Estimated by a model fitted to DFT

compound; method; remark; ideal work of separation [J m⁻²]
film of YGa₂(11-20) on Ba₃In₂O₆(001); estimated r2SCAN+rVV10; this method failed a lab check: work of separation; 1.4
Bi(0001) on HfGeO4(001) (scheelite structure); estimated r2SCAN+rVV10; this method failed a lab check: a work of adhesion's change between two substrates; 0.3
film of In(101) on Bi₂O₂Te(101); estimated r2SCAN+rVV10; this method failed a lab check: work of separation; 0.6
film of BaPd(010) on OsSb₂(010); estimated r2SCAN+rVV10; this method failed a lab check: work of separation; 1.4
film of CoSn(0001) on TbMg(100); estimated r2SCAN+rVV10; -; 3.4
film of Ni₃C(10-14) on Sr₄P₂O(001); estimated r2SCAN+rVV10; this method failed a lab check: work of separation; 2.3
film of FeNi₃(110) on Rh₂S₃(010); estimated r2SCAN+rVV10; this method failed a lab check: work of separation; 2.9
film of Ti₈C₅(01-12) on Ni₃Se₂(10-11); estimated r2SCAN+rVV10; -; 2.5
film of NdScO₃(100) on PtP₂(110); estimated r2SCAN+rVV10; -; 1.5
film of NbAs₂(20-1) on Cr₃C(001); estimated r2SCAN+rVV10; -; 4.2
film of BaNb₄O₆(100) on SiO₂(100) [P4₁2₁2]; estimated r2SCAN+rVV10; this method failed a lab check: work of separation; 2.7
film of Cu(111) on LaNbO₄(110); estimated r2SCAN+rVV10; this method failed a lab check: work of separation; 0.8
film of Ta₂B(101) on ZrTe(11-20); estimated r2SCAN+rVV10; -; 2.7
film of Ru₄Si₃(010) on Cu(111); estimated r2SCAN+rVV10; -; 3.5
film of Fe(110) on V₃B₂(201); estimated r2SCAN+rVV10; -; 5.5
film of Fe(100) on TiRe(100); estimated r2SCAN+rVV10; -; 4.5
film of Ti₂GaN(10-10) on OsSb₂(010); estimated r2SCAN+rVV10; this method failed a lab check: work of separation; 1.6
rock salt-type NbN(001) covered by Rh(111); estimated r2SCAN+rVV10; this method has passed no lab check, and failed one on pairs that react; 3.7
film of Ti₂O₃(0001) on Na₃Sb(0001); estimated r2SCAN+rVV10; this method failed a lab check: work of separation; 1.1
film of LaZn(110) on ScGe(001); estimated r2SCAN+rVV10; -; 1.9
film of MgB₂(10-10) on Sr₄P₂O(110); estimated r2SCAN+rVV10; this method failed a lab check: work of separation; 1.3
film of bcc W(110) on BaH₂(100); estimated r2SCAN+rVV10; this method failed a lab check: work of separation; 2
Im-3m Ta(111) on Pm-3m ErMg(111); estimated r2SCAN+rVV10; -; 3.2
film of SrRuO₃(010) on TiTc(100); estimated r2SCAN+rVV10; -; 5.3
film of YIr₂(110) on CaF₂(110); estimated r2SCAN+rVV10; this method failed a lab check: work of separation; 1.2
film of Nd(0001) on YCu₅(11-21); estimated r2SCAN+rVV10; -; 2.4
film of Ti₃B₄(001) on La₂Hf₂O₇(110); estimated r2SCAN+rVV10; this method failed a lab check: work of separation; 0.9
film of Pd₃P₂S₈(0001) on Sc₂O₂S(0001); estimated r2SCAN+rVV10; -; 0.2
Pbam Ti9Se2(010) on P213 RuSi(110); estimated r2SCAN+rVV10; this method failed a lab check: work of separation; 3
film of HfRu(100) on hexagonal ZnS(10-10); estimated r2SCAN+rVV10; this method failed a lab check: work of separation; 2.1
Mo(110) on Ta-ended TaN(10−12) (tungsten carbide structure); estimated r2SCAN+rVV10; this method has passed no lab check, and failed one on pairs that react; 4.6
P4/mbm Hf3Si2(110) on Pnma BaI2(101); estimated r2SCAN+rVV10; this method failed a lab check: work of separation; 1